Within ML-r²SCAN, triclinic Hf₇ScCsO₁₆ in P1 is found to have an effective hole mass of 6.0 m₀.